Surrogate-model predictions

formula	theory	remark	work of separation [J/m²]
Fm-3m CoSi2(110) on Cmcm ScGe(001)	ML-predicted r²SCAN+rVV10	-	2.43
Mo$_{2}$B(101) (I4/mcm) deposited on SrZn$_{2}$P$_{2}$(0001) (P$\bar{3}$m1)	ML-predicted r²SCAN+rVV10	this method failed a lab check: work of separation	2.75